Machine-learning estimates, not calculations

ML-predicted HSE gives the (Ti_Hf + K_i) complex in m-HfO2 a binding energy of the complex (energy released on pairing) for Ti_Hf′ + K_i^{•} -> (Ti_Hf–K_i)^{×} of 0.77 eV.